Properties predicted by machine learning for real and hypothetical materials (not simulated directly):

When TiCd₂TeSe₉ in No. 55 is calculated with ML-r²SCAN+rVV10, the κL (avg., isotopically pure, 300 K, r2SCAN-BTE) is 0.82 W m-1 K-1. When TlMnF4 in C2/c (at 300 K) is calculated with ML-r²SCAN+U, the lattice thermal conductivity without isotope scattering is 0.87 W m-1 K-1. We ran ML-r²SCAN+rVV10 on Rb₅La₂Dy₃S₁₀ in No. 166 (absolute temperature 300 K) and found that its lattice thermal conductivity without isotope scattering is 2.59 W m-1 K-1. When MgAlAsTe in No. 156 (absolute temperature 300 K) is calculated with ML-r²SCAN+rVV10, the lattice thermal conductivity without isotope scattering is 20.4 W m-1 K-1. When erbium tantalate (ErTaO₄) in No. 14 (absolute temperature 300 K) is calculated with ML-r2SCAN, the lattice thermal conductivity without isotope scattering is 4.0 W m-1 K-1. When YMnInSe3 in P21/m is calculated with ML-r2SCAN, the κL (avg., isotopically pure, 300 K, r2SCAN-BTE) is 0.64 W m-1 K-1. We ran ML-r²SCAN+U on RbFeAs₂O₇ in No. 146 (absolute temperature 300 K) and found that its lattice thermal conductivity without isotope scattering is 1.71 W m-1 K-1. We ran ML-r²SCAN+U on Sr2LiCrCuGe2O9 in P-1 (at 300 K) and found that its lattice thermal conductivity without isotope scattering is 3.24 W m-1 K-1. We ran ML-r2SCAN on magnesium silicon arsenide (MgSiAs₂) in No. 26 (temperature: 300) and found that its κL (avg., isotopically pure, 300 K, r2SCAN-BTE) is 21.2 W m-1 K-1. We ran ML-r2SCAN on ordered Mg₀.₅Cd₀.₅Te₀.₇₅Se₀.₂₅ in No. 12 and found that its κL (avg., isotopically pure, 300 K, r2SCAN-BTE) is 3.19 W m-1 K-1. We ran ML-r2SCAN on Sr₄CO₆ in No. 167 (absolute temperature 300 K) and found that its lattice thermal conductivity without isotope scattering is 1.95 W m-1 K-1. When Co₅O₇(OH) in No. 186 (absolute temperature 300 K) is calculated with ML-r2SCAN, the lattice thermal conductivity without isotope scattering is 41 W m-1 K-1. When Fr₂Zn₃Hg₁₆Te₁₈Se₂ in No. 72 (absolute temperature 300 K) is calculated with ML-r²SCAN+rVV10, the lattice thermal conductivity without isotope scattering is 0.251 W m-1 K-1. We ran ML-r²SCAN+U on GaFe₇Te₈Rh₈O₄₈ in No. 102 (absolute temperature 300 K) and found that its lattice thermal conductivity without isotope scattering is 17.3 W m-1 K-1. When Cu2Sn4HgGeS8 in C2 is calculated with ML-r²SCAN+rVV10, the κL (avg., isotopically pure, 300 K, r2SCAN-BTE) is 0.70 W m-1 K-1. We ran ML-r²SCAN+U on Ti7GeO16 in I4/m (at 300 K) and found that its lattice thermal conductivity without isotope scattering is 4.0 W m-1 K-1. We ran ML-r²SCAN+rVV10 on Ba₃BiAs₃ in No. 198 (temperature: 300) and found that its κL (avg., isotopically pure, 300 K, r2SCAN-BTE) is 0.78 W m-1 K-1. When FeB7As8O32 in I-4 (at 300 K) is calculated with ML-r²SCAN+U, the lattice thermal conductivity without isotope scattering is 7.3 W m-1 K-1. We ran ML-r2SCAN on Ti₂OsIr₂Ge₂ in No. 122 (absolute temperature 300 K) and found that its lattice thermal conductivity without isotope scattering is 13.8 W m-1 K-1. When MgZn₂N₂ in No. 164 is calculated with ML-r2SCAN, the κL (avg., isotopically pure, 300 K, r2SCAN-BTE) is 3.7 W m-1 K-1. We ran ML-r2SCAN on Bi(H₂PO₂)₃ in No. 2 (absolute temperature 300 K) and found that its lattice thermal conductivity without isotope scattering is 1.18 W m-1 K-1. When HgCoSiO₄(OH) in No. 14 (absolute temperature 300 K) is calculated with ML-r2SCAN, the lattice thermal conductivity without isotope scattering is 5.1 W m-1 K-1. When CoFeO₃ in No. 15 is calculated with ML-r2SCAN, the κL (avg., isotopically pure, 300 K, r2SCAN-BTE) is 18.3 W m-1 K-1. We ran ML-r²SCAN+rVV10 on Y₃CuSnS₇ in No. 4 (absolute temperature 300 K) and found that its lattice thermal conductivity without isotope scattering is 1.06 W m-1 K-1. When ScCl2F in Immm (temperature: 300) is calculated with ML-r²SCAN+rVV10, the κL (avg., isotopically pure, 300 K, r2SCAN-BTE) is 6.5 W m-1 K-1. We ran ML-r2SCAN on K₃ScGe₄ in No. 59 (absolute temperature 300 K) and found that its lattice thermal conductivity without isotope scattering is 0.89 W m-1 K-1. We ran ML-r²SCAN+rVV10 on Cu₂InVS₄ in No. 40 and found that its κL (avg., isotopically pure, 300 K, r2SCAN-BTE) is 0.71 W m-1 K-1. When KAsOF4 in P2/m (at 300 K) is calculated with ML-r2SCAN, the lattice thermal conductivity without isotope scattering is 0.94 W m-1 K-1. We ran ML-r2SCAN on LuYN₂ in No. 166 (temperature: 300) and found that its κL (avg., isotopically pure, 300 K, r2SCAN-BTE) is 17.3 W m-1 K-1. When YCuS₂ in No. 62 (absolute temperature 300 K) is calculated with ML-r2SCAN, the lattice thermal conductivity without isotope scattering is 1.80 W m-1 K-1. We ran ML-r2SCAN on La₄Sc₂O₉ in No. 14 (absolute temperature 300 K) and found that its lattice thermal conductivity without isotope scattering is 1.94 W m-1 K-1. When Ba₄InTaO₈ in No. 65 (absolute temperature 300 K) is calculated with ML-r2SCAN, the lattice thermal conductivity without isotope scattering is 3.4 W m-1 K-1.